According to ML-r2SCAN meta-GGA, amorphous SiO2/HfO2 with an oxide layer of 50% Rb and 50% Y (remark: a learned potential made the glass; this method failed a lab check; the HfO2 is largely crystalline) has a threshold shift of -1.264 V.
According to ML-r²SCAN+rVV10, monolayer SnO on AuAl2(111) has a unrelaxed work of separation of 0.81 J/m².
At the ML-r²SCAN+rVV10 level, melt-quenched amorphous PTeSe (atomic ratio P:Te:Se = 11:20:69) (remark: a learned potential made the glass) shows a density of 4.44 g/cm³.
According to ML-HSE06+SOC, the interface of Hg0.3125Mg0.6875Se0.125Te0.875 with ZnxMg1−xTe (x = 0.5), strained to GaSb (001) (remark: this method failed a lab check) has a hole barrier from the first layer into the second of 0.09 eV.
According to ML-r²SCAN+U and HSE06, MoCrCuO7 (P-1) has an electronic permittivity of 3.91.
According to ML-r2SCAN meta-GGA, a neutral O monovacancy in CrO3 (P4/ncc) (oxygen chemical potential at its upper limit) has a formation energy of 1.50 eV.
According to ML-r²SCAN with HSE06's shift, melt-quenched amorphous Zr–Si–O (30.3 at.% Zr, 3 at.% Si and 66.7 at.% O) (remark: a learned potential made the glass; this method failed a lab check) has a predicted Tauc gap of 5.13 eV.
According to ML-r²SCAN+D3, melt-quenched amorphous GaTe (atomic ratio Ga:Te = 15:85) (remark: a learned potential made the glass) has a formation energy of -0.02 eV/atom.
At the ML-r²SCAN with HSE06 band edges level, Li/ZnO(0001) (remark: this method failed a lab check) shows an electron barrier of -0.42 eV.
At the ML-r2SCAN meta-GGA level, warwickite MgScO4B (remark: without LO-TO splitting) shows a highest zone-center phonon frequency of 1405 cm⁻¹.
At the ML model of a dielectric-dependent hybrid+SOC level, Sr0.5Ca0.5SnO3/PbHfO3 on SrZr0.75Ti0.25O3(001) (remark: this method failed a lab check) shows a hole barrier from the first layer into the second of -1.49 eV.
At the ML-r2SCAN meta-GGA level, Rh4Zn9Mg3Sr8 (P1) shows a bulk modulus of 39.7 GPa.
According to ML-r²SCAN+rVV10, Pb(001) on CaTiO3(100) (orthorhombic perovskite structure) (remark: this method failed a lab check) has a work of separation of 0.45 J/m².
At the ML-r2SCAN meta-GGA level, the (10-10) In2Cd3S6 surface (P3m1) shows an ionization potential of 5.96 eV.
At the ML-r²SCAN+rVV10 with HSE06 band edges level, the LaLuO3(100)/SiS2(010) heterojunction, fit 4 shows a valence offset (film less substrate) of 0.67 eV.
At the ML-r2SCAN meta-GGA level, the (001) Y6P5 surface (C2/m) shows a surface energy of 1.19 J/m².
At the ML-r²SCAN+rVV10 with HSE06 band edges level, Pc Ag2ZnSiS4(010) on I-4 BAsO4(100) shows a valence offset (film less substrate) of 4.79 eV.
At the ML-r2SCAN meta-GGA level, an amorphous SiO2/HfO2 stack with an oxide layer whose cations are 75% gadolinium and 25% actinium (remark: a learned potential made the glass; this method failed a lab check; the HfO2 is largely crystalline) shows a threshold shift of -0.498 V.
At the ML-r2SCAN meta-GGA level, the Rh(Hf) alloy at 550 K shows a free energy of segregation to grain boundaries of -0.36 eV.
According to ML-r2SCAN meta-GGA, CuScZrSe4 (Imma) has a formation energy of -1.44 eV per atom.
At the ML-r2SCAN meta-GGA level, Fe3Ti4 (R-3) shows a predicted band gap of 0.00 eV.
According to ML-RPBE, the (0001) surface of Mg32Zr4InN3 (P-3m1) has an adsorption energy of OH by RPBE of -1.25 eV.
At the ML-r²SCAN+U and HSE06 level, PaFeLa2O7 (Imma) shows a static dielectric constant of 28.1.
According to ML-HSE06 hybrid DFT, melt-quenched amorphous GeSiSbSeS (atomic ratio Ge:Si:Sb:Se:S = 7:14:14:45:20) (remark: a learned potential made the glass) has a predicted gap without tail states of 2.60 eV.